Task: estimate the ML-DFT-r2SCAN result for orthorhombic Sc2Ga2Cu2Hg (Immm).
Answer: Young's modulus 134 GPa

Task: estimate the ML-DFT-r2SCAN result for orthorhombic Li2CrCdW4O17 (Pmn21).
Answer: gap to the next-higher conduction band 0.01 eV

Task: estimate the ML-r²SCAN+rVV10 result for ZnGeSiO5 (Pnnm).
Answer: calculated density 4.51 g cm⁻³

Task: estimate the ML-r²SCAN shifted to the HSE06 gap result for tetragonal Na4TlF5 (I4).
Answer: direct absorption coefficient at 589 nm 0.0 per μm

Task: estimate the ML-r²SCAN+rVV10 result for triclinic C6H9N15O4 (P-1).
Answer: cohesive energy 4.40 eV/atom

Task: estimate the ML-r²SCAN+rVV10 result for Fm-3m HfB12(111) on P63/mmc SrCuAs(10-12).
Answer: dipole-induced potential shift at the interface 2.61 eV

Task: estimate the ML-r²SCAN+rVV10 result for lead (111) deposited on Ru-terminated ruthenium monosilicide (111) (remark: this method failed a lab check).
Answer: equilibrium wetting angle θ_eq 0 °

Q: What does ML-DFT-r2SCAN give for SrScInZn (P4mm)?
A: The plasmonic figure of merit −ε′/ε″ at 633 nm is 0.11.